Compound & Symmetry & Method & Remark & Result \\
\hline
Ba2Pb2Mn3O10 & P-4 & ML-HSE & - & electronic permittivity 5.91 \\
tetragonal AlGaAs$_2$(100) [zincblende (110)] on top of trigonal CuScS$_2$(11-20) & - & ML-r2SCAN+rVV10 & this method failed a lab check & work of separation 0.99 J/m² \\